# Machine-learning estimates

[ML-DFT (r2SCAN)] ScIrPt₂ in P4/mmm, No. 123: formation energy = -0.95 eV per atom
[ML-DFT (r2SCAN)] LiZr2Co4Pd2In3 in Immm: shear modulus = 64 GPa
[ML-DFT (r2SCAN)] ZrOsGe3 in I4mm, neutral Zr vacancy, Zr-rich: formation energy = 2.82 eV
[ML-r2SCAN+rVV10] CrNb4V2SiO20 in Pm: hole mass = 3.8 m_e
[ML-r2SCAN+rVV10] TaGa in P4/mmm, No. 123: shear modulus = 75 GPa
[ML-DFT (r2SCAN)] amorphous SiO₂/HfO₂ interface modified by an oxide layer of 75 at.% Pr and 25 at.% Mg on a cation basis (remark: a learned potential made the glass; this method failed a lab check; the HfO2 is largely crystalline): threshold shift = -0.567 V
[ML-hybrid DFT (HSE06)] FrZn₄P₃(101) surface in Pc, No. 7, from the bulk band edges: ionization potential = 3.75 eV
[ML-r2SCAN+U] K₂FeTiO₆ in P3m1, No. 156: predicted band gap = 0.77 eV